| compound | functional | remark | formation energy [eV/atom] |
|---|---|---|---|
| a-Fe-Te-B-Nb (17 at.% Te, 9 at.% B and 6 at.% Nb, balance Fe) | ML-r2SCAN | a learned potential made the glass | 0.10 |
| a-Se-Nb-Ge (44 at.% Nb and 6 at.% Ge, balance Se) | ML-r2SCAN+rVV10 | a learned potential made the glass | -0.64 |
| amorphous Si72Y23B5 oxide | ML-r2SCAN+rVV10 | a learned potential made the glass | -3.14 |
| a-H₀.₄₉B₀.₂₄N₀.₁₄Si₀.₁₃ (ρ = 1.978 g/cm³) | ML-r2SCAN+rVV10 | a learned potential made the glass | -0.20 |
| a-Te-Se-P (27 at.% Se and 17 at.% P, balance Te) | ML-r2SCAN+rVV10 | a learned potential made the glass | 0.11 |
| a-W-Nb-O (cation ratio W:Nb = 73:27) | ML-r2SCAN+rVV10 | a learned potential made the glass | -2.33 |
| a-B₀.₇₂₂C₀.₂₇₈:H (10 at.% H, 2.139 g/cm3) | ML-r2SCAN+rVV10 | a learned potential made the glass | 0.26 |
| amorphous W-Ir-Zr alloy (27 at.% Ir and 8 at.% Zr, balance W) | ML-r2SCAN | a learned potential made the glass | 0.10 |
| amorphous Ba42Bi37Ga21 oxide | ML-r2SCAN+rVV10 | a learned potential made the glass | -2.11 |
| amorphous Sr56Al32Mo12 oxide | ML-r2SCAN+rVV10 | a learned potential made the glass | -3.13 |
| amorphous Ge46Sn42Ga12 oxide | ML-r2SCAN+rVV10 | a learned potential made the glass | -1.71 |
| amorphous Co60Zr32Y8 | ML-r2SCAN | a learned potential made the glass | -0.06 |
| a-Si-Ge (27 at.% Ge, balance Si) | ML-r2SCAN+rVV10 | a learned potential made the glass | 0.19 |
| amorphous As28Mg25Se47 | ML-r2SCAN+rVV10 | a learned potential made the glass | -0.60 |
| a-Ge-Te-B (42 at.% Te and 7 at.% B, balance Ge) | ML-r2SCAN+rVV10 | a learned potential made the glass | 0.10 |
| amorphous Al61C31Te8 oxide | ML-r2SCAN+rVV10 | a learned potential made the glass | -2.68 |
| a-Si-Ti-Al-Ge-O (cation ratio Si:Ti:Al:Ge = 44:21:19:16) | ML-r2SCAN+rVV10 | a learned potential made the glass | -2.85 |
| a-Mg-Si-Sn-O (cation ratio Mg:Si:Sn = 70:20:10) | ML-r2SCAN+rVV10 | a learned potential made the glass | -2.79 |
| a-Hf₃₅.₈Ti₂.₇O₃₀.₈N₃₀.₈ | ML-r2SCAN+rVV10 | a learned potential made the glass | -2.68 |
| a-Si-B-Na-Nb-O (cation ratio Si:B:Na:Nb = 60:25:8:7) | ML-r2SCAN+rVV10 | a learned potential made the glass | -2.82 |
| amorphous Si66B21Zr9Al4 oxynitride with 32% N | ML-r2SCAN+rVV10 | a learned potential made the glass | -2.27 |
| a-Ti-In-Si-Al-O (cation ratio Ti:In:Si:Al = 50:20:17:13) | ML-r2SCAN+rVV10 | a learned potential made the glass | -2.98 |
| a-Sr-K-O (cation ratio Sr:K = 79:21) | ML-r2SCAN+rVV10 | a learned potential made the glass | -2.56 |
| a-Te-In-Ge (22 at.% In and 10 at.% Ge, balance Te) | ML-r2SCAN+rVV10 | a learned potential made the glass | -0.14 |